{"compound": "C15H16FeO2", "space_group": "No. 4", "method": "ML-DFT-r2SCAN", "remark": "without LO-TO splitting", "highest Γ-point phonon frequency [cm-1]": 3204}
{"compound": "IrSiPo", "space_group": "P21/c", "system": "(101) surface", "method": "ML-DFT-r2SCAN", "ionisation energy [eV]": 4.81}
{"compound": "Al3Sc(111)/graphite-structured C(0001) interface", "method": "ML-r2SCAN+rVV10", "remark": "this method failed a lab check", "reversible work per unit area to separate the interface into two free surfaces [J/m2]": 0.37}
{"compound": "ZnInAsSe", "space_group": "I212121", "system": "neutral Zn vacancy, Zn-rich", "method": "ML-DFT-r2SCAN", "formation enthalpy [eV]": 2.58}